Machine-learning estimates, not calculations

## P42/mbc SeO2(100) on R-3m NaYS2(0001)
ML-estimated r2SCAN+rVV10 results
interfacial work of separation: 0.5 J m-2

## cubic Co(110) deposited on tetragonal V3B2(110)
ML-estimated r2SCAN+rVV10 results
interfacial work of separation: 4.9 J m-2

## tetragonal Sn(100) deposited on tetragonal InGaP2(001) [zincblende (100)]
ML-estimated r2SCAN+rVV10 results
remark: this method failed a lab check: work of separation
interfacial work of separation: 0.8 J m-2